Estimates for ideal, clean interfaces

- Ta(110) on TaN(11−20) (ε-TaN structure): ML-r2SCAN+rVV10 (remark: this method has passed no lab check, and failed one on pairs that react) work of separation W_sep 4.21 J m⁻²
- R3m GeTe(11-20) on Pnma Ca2Sn(001): ML-r2SCAN+rVV10 work of separation W_sep 1.2 J m⁻²
- Pm-3m LaPb3(111) on P-3m1 NiTe2(0001): ML-r2SCAN+rVV10 work of separation W_sep 0.94 J m⁻²
- LiBr(110) [Fm-3m]/CdCl2(0001) [R-3m] interface: ML-r2SCAN+rVV10 work of separation W_sep 0.16 J m⁻²
- SrTl(110) [Pm-3m]/NaHoS2(0001) [R-3m] interface: ML-r2SCAN+rVV10 (remark: this method failed a lab check: work of separation) work of separation W_sep 0.86 J m⁻²
- La2O2S(0001) [P-3m1]/K2PdCl6(111) [Fm-3m] interface: ML-r2SCAN+rVV10 work of separation W_sep 0.67 J m⁻²
- GdNbO4(010) [C2/c]/Al2O3(11-23) [R-3c] interface: ML-r2SCAN+rVV10 work of separation W_sep 1.39 J m⁻²
- VN(100) [Fm-3m]/LaMg(100) [Pm-3m] interface: ML-r2SCAN+rVV10 work of separation W_sep 1.99 J m⁻²
- GaSe(0001) [P6_3/mmc]/MgPSe3(0001) [R-3] interface: ML-r2SCAN+rVV10 work of separation W_sep 0.27 J m⁻²
- HfGe2(001) [Cmcm]/Tb2O2Te(102) [I4/mmm] interface: ML-r2SCAN+rVV10 (remark: this method failed a lab check: work of separation) work of separation W_sep 1.28 J m⁻²
- In(110) [I4/mmm]/PtSb(10-10) [P6_3/mmc] interface: ML-r2SCAN+rVV10 work of separation W_sep 1.47 J m⁻²
- Ac(100) [Fm-3m]/Cu2CdGeTe4(001) [I-42m] interface: ML-r2SCAN+rVV10 (remark: this method failed a lab check: work of separation) work of separation W_sep 2 J m⁻²
- P63/mmc Ti2AlC(0001) on C2/m TaTe2(20-1): ML-r2SCAN+rVV10 work of separation W_sep 2.27 J m⁻²
- CdP2(010) [Pna2_1]/Ba2ZrS4(001) [I4/mmm] interface: ML-r2SCAN+rVV10 work of separation W_sep 0.72 J m⁻²
- TiB2(10-12) [P6/mmm]/Pt(110) [Fm-3m] interface: ML-r2SCAN+rVV10 work of separation W_sep 5.3 J m⁻²
- Ni2Ge(001) [Pnma]/Cs2O(0001) [R-3m] interface: ML-r2SCAN+rVV10 (remark: this method failed a lab check: work of separation) work of separation W_sep 0.6 J m⁻²
- Pt2Si3(10-10) [P6_3/mmc]/TiN(100) [Fm-3m] interface: ML-r2SCAN+rVV10 work of separation W_sep 1.55 J m⁻²
- Rh2P(100) [Fm-3m]/ScAs(100) [Fm-3m] interface: ML-r2SCAN+rVV10 work of separation W_sep 3.69 J m⁻²
- Sr(0001) [P6_3/mmc]/YIr2(100) [Fd-3m] interface: ML-r2SCAN+rVV10 work of separation W_sep 2.45 J m⁻²
- P21/c Pt5Se4(001) on F-43m ScPtSb(110): ML-r2SCAN+rVV10 (remark: this method failed a lab check: work of separation) work of separation W_sep 1.8 J m⁻²
- MnPt(110) [P4/mmm]/ThRh3(100) [Pm-3m] interface: ML-r2SCAN+rVV10 work of separation W_sep 4.57 J m⁻²
- Co(100) [Fm-3m]/Mg2Ge(110) [Fm-3m] interface: ML-r2SCAN+rVV10 (remark: this method failed a lab check: work of separation) work of separation W_sep 2.72 J m⁻²
- P63mc AlN(0001)A on Pnma SnSe(100): ML-r2SCAN+rVV10 work of separation W_sep 1.6 J m⁻²
- P6/mmm HfB2(10-11) on Pm-3m FeRh(110): ML-r2SCAN+rVV10 work of separation W_sep 4.59 J m⁻²